Approximate values from a learned model for real and hypothetical materials (not first-principles results)

According to ML-r²SCAN+U, Ti$_9$Si$_3$P$_{15}$O$_5$ in #2 has a plasma frequency of 1.5 eV.